# Learned estimates of DFT results (not calculations)

When the InGaP (In fraction 0.5)/Al0.5Ga0.5As0.875P0.125 interface, (001) orientation, at the in-plane lattice constant of In0.125Ga0.875As is calculated with ML-HSE06+SOC, the predicted E_g(In0.5Ga0.5P) is 1.84 eV.
We ran ML-HSE06+SOC on the In0.3125Al0.6875As0.125P0.875/In0.125Al0.875As0.3125Sb0.6875 interface, (001) orientation, at the in-plane lattice constant of InP and found that its predicted E_g(In0.3125Al0.6875As0.125P0.875) is 1.65 eV.
We ran ML-HSE06+SOC on the indium arsenide/InAlAs (In fraction 0.375) interface, (001) orientation, at the in-plane lattice constant of GaAs and found that its predicted E_g(InAs) is 0.343 eV.
We ran ML-HSE06+SOC on the gallium arsenide/In0.125Al0.875As0.3125Sb0.6875 interface, (001) orientation, at the in-plane lattice constant of InP and found that its predicted E_g(GaAs) is 0.64 eV.
We ran ML-HSE06+SOC on the InAlAs (In fraction 0.0625)/Al0.0625Ga0.9375As0.9375Sb0.0625 interface, (001) orientation, at the in-plane lattice constant of GaAs and found that its predicted E_g(In0.0625Al0.9375As) is 1.92 eV.
We ran ML-HSE06+SOC on the Al0.0625Ga0.9375As0.5625Sb0.4375/indium arsenide interface, (001) orientation, at the in-plane lattice constant of InAs0.6875P0.3125 and found that its predicted E_g(Al0.0625Ga0.9375As0.5625Sb0.4375) is 0.466 eV.
When the AlGaAs (Al fraction 0.1875)/Zn0.25Cd0.625Mg0.125S interface, (001) orientation, at the in-plane lattice constant of GaAs is calculated with ML-HSE06+SOC, the predicted E_g(Al0.1875Ga0.8125As) is 1.55 eV.
When the Hg0.5625Cd0.4375S0.25Se0.75/In0.625Al0.375As0.8125Sb0.1875 interface, (001) orientation, at the in-plane lattice constant of GaSb is calculated with ML-HSE06+SOC, the predicted E_g(Hg0.5625Cd0.4375S0.25Se0.75) is 0.455 eV.
We ran ML-HSE06+SOC on In0.75Ga0.25As/CdS0.1875Te0.8125 on InSb(110) and found that its predicted E_g(In0.75Ga0.25As) is 0.075 eV.
When InSb/InAs on InP(110) is calculated with ML-HSE06+SOC, the predicted E_g(InSb) is 0.090 eV.
When the AlGaAs (Al fraction 0.875)/AlGaSb (Al fraction 0.5) interface, (001) orientation, at the in-plane lattice constant of AlAs0.75P0.25 is calculated with ML-HSE06+SOC, the predicted E_g(Al0.875Ga0.125As) is 1.93 eV.
When the GeSn (Sn fraction 0.03125)/silicon interface, (001) orientation, at the in-plane lattice constant of Si is calculated with ML-HSE06+SOC, the predicted E_g(Ge0.96875Sn0.03125) is 0.366 eV.
We ran ML-HSE06+SOC on the SiGe (Ge fraction 0.65625)/SiGe (Ge fraction 0.625) interface, (001) orientation, at the in-plane lattice constant of Si0.6875Ge0.3125 and found that its predicted E_g(Si0.34375Ge0.65625) is 0.83 eV.
When Si0.625Ge0.375/InAs0.5625P0.4375 on Ge(001) is calculated with ML-HSE06+SOC, the predicted E_g(Si0.625Ge0.375) is 0.72 eV.
We ran ML-HSE06+SOC on the In0.0625Al0.9375As0.625P0.375/germanium interface, (001) orientation, at the in-plane lattice constant of GaAs and found that its predicted E_g(In0.0625Al0.9375As0.625P0.375) is 1.94 eV.
We ran ML-HSE06+SOC on the ZnCdSe (Zn fraction 0.5625)/Cd0.125Mg0.875S0.625Se0.375 interface, (001) orientation, at the in-plane lattice constant of InP and found that its predicted E_g(Zn0.5625Cd0.4375Se) is 1.79 eV.